SrFe2Co2Ge3 (P4mm)
functional: ML-r2SCAN
cohesive energy: 4.17 eV/atom

ordered FeTe<sub>1.5</sub>Se<sub>0.5</sub> (Pm, monoclinic)
functional: ML-r2SCAN
reflectance (650 nm): 47.6 %